Machine-learning estimates for known or invented materials:

Crystal  Space group  System  Functional  Surface energy [J/m²]
orthorhombic Y3As2Se  Immm  (010) facet  ML-r2SCAN+rVV10  0.9